Machine-learning estimates, not calculations

romarchite (SnO), first-neighbour pair formed by substitutional P on the O site and a single N atom replacing O by estimated HSE06 → pair binding energy for a Fermi level at mid-gap -0.02 eV
α-quartz SiO2, zinc replacing a silicon atom beside a carbon atom occupying a silicon site by ML-predicted HSE06 → Fermi-level-dependent binding energy at the valence band's top 0.78 eV